Output of a DFT surrogate for known or invented materials.

We ran ML-r2SCAN+rVV10 with HSE06 band edges on the VTe2/1L-InSe junction (remark: this method failed a lab check) and found that its electron barrier is 0.78 eV. When the Mg (0001)/1L-BiOCl junction is calculated with ML-r2SCAN+rVV10 with HSE06 band edges (remark: this method failed a lab check), the electron barrier is -0.46 eV. When the VN (100)/1L-MoTe2 junction is calculated with ML-r2SCAN+rVV10 with HSE06 band edges (remark: this method failed a lab check), the electron barrier is 0.30 eV. We ran ML-r2SCAN+rVV10 with HSE06 band edges on the Mo (111)/1L-α-In2Se3 (octahedral In down) junction (remark: this method failed a lab check) and found that its electron barrier is -0.11 eV. When monolayer h-BN on TiTe2 is calculated with ML-r2SCAN+rVV10 with HSE06 band edges (remark: this method failed a lab check), the electron barrier is 3.83 eV. When the Ti2CCl2/1L-BiOI junction is calculated with ML-r2SCAN+rVV10 with HSE06 band edges (remark: this method failed a lab check), the electron barrier is -0.04 eV. When the TaC (100)/1L-WSe2 junction is calculated with ML-r2SCAN+rVV10 with HSE06 band edges (remark: this method failed a lab check), the electron barrier is 0.33 eV. We ran ML-r2SCAN+rVV10 with HSE06 band edges on the W (110)/1L-GaSe junction (remark: this method failed a lab check) and found that its electron barrier is 1.14 eV. We ran ML-r2SCAN+rVV10 with HSE06 band edges on the ZrSiTe/1L-MoSSe (S side down) junction (remark: this method failed a lab check) and found that its electron barrier is 0.63 eV. We ran ML-r2SCAN+rVV10 with HSE06 band edges on the NiSi2 (111)/1L-PtSe2 junction (remark: this method failed a lab check) and found that its electron barrier is 0.81 eV. We ran ML-r2SCAN+rVV10 with HSE06 band edges on the RuO2 (110)/1L-SnS junction (remark: this method failed a lab check) and found that its electron barrier is 1.25 eV. When the Ga (010)/1L-ZrSe2 junction is calculated with ML-r2SCAN+rVV10 with HSE06 band edges (remark: this method failed a lab check), the electron barrier is 0.27 eV. When the Os (10-10)/1L-phosphorene junction is calculated with ML-r2SCAN+rVV10 with HSE06 band edges (remark: this method failed a lab check), the electron barrier is 0.59 eV. When the NiAl (110)/1L-PdSe2 junction is calculated with ML-r2SCAN+rVV10 with HSE06 band edges (remark: this method failed a lab check), the electron barrier is 1.02 eV. When the Ti (0001)/1L-MoSe2 junction is calculated with ML-r2SCAN+rVV10 with HSE06 band edges (remark: this method failed a lab check), the electron barrier is 0.78 eV. When the VTe2/1L-antimonene junction is calculated with ML-r2SCAN+rVV10 with HSE06 band edges (remark: this method failed a lab check), the electron barrier is 1.23 eV. We ran ML-r2SCAN+rVV10 with HSE06 band edges on the AuIn2 (111)/1L-ZrNCl junction (remark: this method failed a lab check) and found that its electron barrier is 0.16 eV. We ran ML-r2SCAN+rVV10 with HSE06 band edges on the NbSe2/1L-MoSi2N4 junction (remark: this method failed a lab check) and found that its electron barrier is 1.90 eV. When the W (110)/1L-SnS junction is calculated with ML-r2SCAN+rVV10 with HSE06 band edges (remark: this method failed a lab check), the electron barrier is 0.90 eV. When monolayer h-BN on ZrSiTe is calculated with ML-r2SCAN+rVV10 with HSE06 band edges (remark: this method failed a lab check), the electron barrier is 3.74 eV. We ran ML-r2SCAN+rVV10 with HSE06 band edges on the Cu3Au (111)/1L-MoSSe (S side down) junction (remark: this method failed a lab check) and found that its electron barrier is 0.39 eV. When the ZrSiS/1L-PtSe2 junction is calculated with ML-r2SCAN+rVV10 with HSE06 band edges (remark: this method failed a lab check), the electron barrier is 0.83 eV. When monolayer GeSe on AuIn2(111) is calculated with ML-r2SCAN+rVV10 with HSE06 band edges (remark: this method failed a lab check), the electron barrier is 0.81 eV. We ran ML-r2SCAN+rVV10 with HSE06 band edges on the Ti (10-11)/1L-Sb2Te3 junction (remark: this method failed a lab check) and found that its electron barrier is -0.14 eV.